Surrogate-model predictions

Within ML-predicted hybrid DFT (HSE06), Lu on Hf's site next to a vacancy of O in HfO2 in Pca21 is found to have a complex binding energy (positive if bound) for neutral pair from neutral constituents of 3.82 eV.
Ga on As's site next to Hf on Ga's site in zinc-blende GaAs in F-43m was studied in ML-hybrid DFT (HSE06), where its complex binding energy (positive if bound) for E_F = E_v + E_g/2 equals 0.87 eV.
The K–Li complex (K(i)–Li(Ge)) in argutite (germanium(IV) oxide) was studied in estimated hybrid DFT (HSE06), where its complex binding energy (positive if bound) for Li(Ge)[0] + K(i)[1+] -> (Li(Ge)–K(i))[1+] equals 0.96 eV.
Be on C's site next to Lu on C's site in 4H-SiC in P63mc was studied in ML-hybrid DFT (HSE06), where its complex binding energy (positive if bound) for p-type limit, E_F = E_v equals 1.86 eV.